Estimated by a model fitted to DFT

Formula & Method & Remark & Work of separation [J/m2] \\
\hline
fcc Cu(111)/orthorhombic V2C(110) junction & ML-r²SCAN+rVV10 & - & 3.78 \\
rhombohedral KLaO2(10-14)/tetragonal Sr2TiO4(001) junction & ML-r²SCAN+rVV10 & - & 1.51 \\
tetragonal FeF2(101)/trigonal BaSb2O6(11-20) junction & ML-r²SCAN+rVV10 & - & 0.99 \\
cubic LaS(100)/cubic YPd3(100) junction & ML-r²SCAN+rVV10 & - & 2.59 \\
B2 TbMg(100)/tetragonal SnO(001) junction & ML-r²SCAN+rVV10 & this method failed a lab check: work of separation & 1.8 \\
hexagonal TiSe(10-10)/cubic Sc2O3(100) junction & ML-r²SCAN+rVV10 & this method failed a lab check: work of separation & 1.35 \\
α-B6O(01-12)/orthorhombic TlF(100) junction & ML-r²SCAN+rVV10 & - & 0.96 \\
Ta(110) on TiSi-ended Ti5Si3(10−11) (Mn5Si3 structure) & ML-r²SCAN+rVV10 & this method has passed no lab check, and failed one on pairs that react & 4 \\
I4/mmm Ba2SnO4(001) on Fd-3m ZnAl2O4(100) & ML-r²SCAN+rVV10 & - & 1.48 \\
cubic NbRuSb(100)/trigonal Te(10-10) junction & ML-r²SCAN+rVV10 & - & 1.87 \\
CsCl-type YbIn(111)/L12 ScRh3(100) junction & ML-r²SCAN+rVV10 & - & 3.43 \\
Cmc21 MoP2(111) on P4/mmm FeNi(101) & ML-r²SCAN+rVV10 & - & 3.54 \\
hexagonal ZrB2(0001)/cubic Rb2Se(111) junction & ML-r²SCAN+rVV10 & this method failed a lab check: work of separation & 0.43 \\
hexagonal Ru(10-11)/cubic NbN(100) junction & ML-r²SCAN+rVV10 & - & 3.69 \\
P213 RuGe(100) on Pnnm OsSb2(101) & ML-r²SCAN+rVV10 & - & 2.67 \\
fcc Cu(100)/cubic SrMnO3(100) junction & ML-r²SCAN+rVV10 & this method failed a lab check: work of separation & 2.14 \\